V_O (q = 0) in Ti12O23(O2) [Cm] (O-rich growth conditions) was studied in ML-r²SCAN, where its E_f equals 1.22 eV.
I-42m Ag2BaGeS4(110) on C2/m Zn2V2O7(021) was studied in ML-r2SCAN+rVV10 with HSE06 band edges, where its valence band offset of the film with respect to the substrate equals 2.91 eV.
Within ML-r2SCAN+D3, glassy Sb0.34As0.27Se0.25Si0.14 (remark: a learned potential made the glass) is found to have a formation energy of -0.04 eV/atom.
Vanadium incorporated on the Al sublattice in aluminum(III) oxide (Al2O3) [R-3c] was studied in ML-HSE06 (remark: further charges may be stable), where its transition level ε(1+/0) measured from the VBM equals 2.65 eV.
Within ML-r2SCAN+rVV10, without spin-orbit coupling, over all directions, Ac3LiSnSe7 [P6_3] is found to have a conduction-band effective mass of 0.82 m₀.
Co_i in diniobium pentoxide (Nb2O5) [C2/c] was studied in an ML model of the study of a defect (r2SCAN, against HSE06's band edges, with one trapped carrier's self-interaction removed) (remark: further charges may be stable), where its defect formation enthalpy at mid-gap EF under the growth conditions most favourable to the defect equals -1.74 eV.
Within ML-r2SCAN with HSE06's shift, amorphous Sn19La5Se76 (remark: a learned potential made the glass; this method failed a lab check) is found to have an estimated Tauc-plot optical bandgap of 1.28 eV.
Within ML-r²SCAN, SrMn4Zn8 [I4/mmm] is found to have a plasma energy ħω_p of 2.83 eV.
The (110) face of L12 CoPt3 was studied in ML-RPBE, where its CO adsorption energy using the revised PBE functional of Hammer, Hansen and Nørskov equals -1.43 eV.
glassy Zn0.3In0.28Al0.26Ga0.16O1.35 was studied in ML-r2SCAN+rVV10 (remark: a learned potential made the glass), where its Young's modulus E equals 108 GPa.
Within ML-r2SCAN+rVV10, Sn13Te10Se3 [R3] is found to have a heat of formation of -0.29 eV/atom.
Within ML-r²SCAN, Y16FeW7O48 [P1] is found to have a modulus of elasticity in shear of 67 GPa.
Zn3AlAs3 [C222_1] was studied in ML-r2SCAN and r2SCAN+rVV10, where its εs equals 20.5.
Within ML-r²SCAN, zirconium in hexagonal close-packed cobalt at 900 K is found to have a grain-boundary segregation free energy ΔG_seg of -0.87 eV.
ordered CdSe0.75S0.25 [I-42m] was studied in ML-r²SCAN, where its high-frequency dielectric constant ε∞ (r2SCAN) equals 6.28.
Mn on In's site in ZrAuIn [F-43m] was studied in ML-r2SCAN with HSE06 band edges (remark: further charges may be stable), where its transition level ε(1+/0) measured from the VBM equals 0.19 eV.
Within ML-r2SCAN+U, TlCe(SO4)2 [R-3m] is found to have a conduction-band effective mass of 42 m₀.
Within ML-r²SCAN, a crystalline W3Ru gate electrode on a-Al2O3, with 4.5 O/nm² at the interface (remark: a learned potential made the glass) is found to have an unrelaxed work of separation of 2.14 J/m^2.
Within ML-r²SCAN, Nb8Pt [I4/mmm] is found to have a heat of formation of -0.19 eV/atom.
Within ML-r2SCAN+rVV10, Si16H13CaO3S [P-1] is found to have a heat of formation of -0.44 eV/atom.
Within ML-r2SCAN+rVV10 with HSE06 band edges, the antimony(0001)–strontium oxide (001) (rock salt type) interface is found to have an electron injection barrier of 3.51 eV.
TlGaSn7 [P-43m] was studied in ML-r2SCAN+rVV10, where its estimated band gap equals 0.00 eV.
Within ML-r2SCAN with HSE06 band edges, Ta2Ni in contact with c-BN(110) (remark: this method failed a lab check) is found to have an electron injection barrier of 3.07 eV.
Within ML-r2SCAN+rVV10 with HSE06 band edges, a rock-salt niobium nitride (100) contact on trigonal SrZn2P2(0001) (remark: this method failed a lab check) is found to have an electron injection barrier of 0.46 eV.
ScP on β-Ga2O3(100) was studied in ML-r²SCAN, where its interfacial energy γ equals -2.14 J/m^2.
Within an ML model of a learned potential, glassy Se0.55Sb0.3Ga0.09Si0.06 is found to have a density (d) of 4.88 g/cm³.
Within ML-r²SCAN, Cs8AlO4 [I-42m] is found to have a heat of formation of -1.41 eV/atom.
Within ML-r2SCAN+rVV10, glassy Zr0.55Mg0.45O1.55 (remark: a learned potential made the glass) is found to have a formation energy of -3.39 eV/atom.
Within ML-r²SCAN, the (001) face of AgCaSF [Pnma] is found to have an ionisation energy of 5.38 eV.
glassy Ba0.61Mg0.39O was studied in ML-r2SCAN+rVV10 (remark: a learned potential made the glass), where its Young's modulus E equals 51.4 GPa.
Within ML-HSE06 with spin–orbit coupling, the In0.0625Al0.6875Ga0.25N/AlxGa1−xN (x = 0.125) heterojunction, pseudomorphic on GaN(0001) (remark: this method failed a lab check) is found to have a conduction band offset of the second layer with respect to the first layer of -0.46 eV.
Within ML-r²SCAN, the (010) face of FrMgSb [Pnma] is found to have an ionisation energy of 2.80 eV.